Estimated by a model fitted to DFT

Task: estimate the ML-predicted DFT-HSE06 result for the N–As complex (NTe–AsTe) in cubic CdTe.
Answer: pair binding energy (energy cost of separating the pair) for As_Te• + N_Te′ ⇌ (As_Te–N_Te)× 0.56 eV

Task: estimate the estimated DFT-HSE06 result for Be on Si's site next to interstitial vanadium (V, which isn't a vacancy) in 3C-SiC in F-43m.
Answer: pair binding energy (energy cost of separating the pair) for EF = Ev + Eg/2 3.76 eV

Task: estimate the surrogate DFT-HSE06 result for the Te–Be complex (TeSi–BeSi) in Si-I.
Answer: pair binding energy (energy cost of separating the pair) for Be_Si′′ + Te_Si•• ⇌ (Be_Si–Te_Si)× 2.09 eV

Q: What does surrogate DFT-HSE06 give for the Cl–Al complex (Cl_i–Al_B) in cubic BAs in F-43m, cubic?
A: The pair binding energy (energy cost of separating the pair) for p-type limit, EF = Ev is 0.38 eV.

Q: What does estimated DFT-HSE06 give for the W–Ta complex (WHf–TaHf) in HfZrO4 (hafnium zirconium oxide) in Pc, monoclinic (ordered alloy structure)?
A: The pair binding energy (energy cost of separating the pair) for Ta_Hf′′ + W_Hf′′′ ⇌ (Ta_Hf–W_Hf)′′′′′ is 0.05 eV.

Task: estimate the ML-predicted DFT-HSE06 result for the W–Sn complex (WAl–SnAl) in corundum (Al2O3).
Answer: pair binding energy (energy cost of separating the pair) for EF = Ev + Eg/2 -0.33 eV

Q: What does surrogate DFT-HSE06 give for the F–Re complex (F_i–Re_Si) in alpha-quartz SiO2 in P3_221, trigonal?
A: The pair binding energy (energy cost of separating the pair) for Re_Si• + F_i′ ⇌ (Re_Si–F_i)× is 1.92 eV.

Q: What does surrogate DFT-HSE06 give for the C–Si complex (C_i–Si_Hf) in monoclinic HfO2 in P2_1/c, monoclinic?
A: The pair binding energy (energy cost of separating the pair) for Si_Hf× + C_i•••• ⇌ (Si_Hf–C_i)•••• is 2.3 eV.

Q: What does surrogate DFT-HSE06 give for the Ti–Ta complex (TiZr–TaZr) in monoclinic ZrO2?
A: The pair binding energy (energy cost of separating the pair) for Ta_Zr• + Ti_Zr′ ⇌ (Ta_Zr–Ti_Zr)× is 0.28 eV.

Task: estimate the ML-estimated DFT-HSE06 result for the Mn–As complex (MnMg–AsMg) in B1 MgO.
Answer: pair binding energy (energy cost of separating the pair) for As_Mg× + Mn_Mg× ⇌ (As_Mg–Mn_Mg)× 0.67 eV

Task: estimate the ML-DFT-HSE06 result for the Si–Mo complex (SiAl–MoAl) in cubic AlAs.
Answer: pair binding energy (energy cost of separating the pair) for Mo_Al• + Si_Al• ⇌ (Mo_Al–Si_Al)•• -0.23 eV

Task: estimate the estimated DFT-HSE06 result for In on Al's site next to P on N's site in wurtzite AlN in P63mc.
Answer: pair binding energy (energy cost of separating the pair) for In_Al× + P_N× ⇌ (In_Al–P_N)× -0.05 eV

Task: estimate the ML-estimated DFT-HSE06 result for Mo on Hf's site next to S on O's site in HfSiO4 in I41/amd.
Answer: pair binding energy (energy cost of separating the pair) for n-type limit, EF = Ec 0.77 eV

Task: estimate the surrogate DFT-HSE06 result for Mg on W's site next to interstitial K in 2H-WSe2 in P63/mmc.
Answer: pair binding energy (energy cost of separating the pair) for Mg_W′′ + K_i• ⇌ (Mg_W–K_i)′ 0.99 eV

Task: estimate the ML-DFT-HSE06 result for Al on Sn's site next to interstitial Cr in rutile SnO2 in P42/mnm.
Answer: pair binding energy (energy cost of separating the pair) for p-type limit, EF = Ev 1.04 eV

Task: estimate the ML-predicted DFT-HSE06 result for the K–B complex (K_i–B_Ga) in wurtzite GaN in P6_3mc, hexagonal.
Answer: pair binding energy (energy cost of separating the pair) for neutral defects 0.34 eV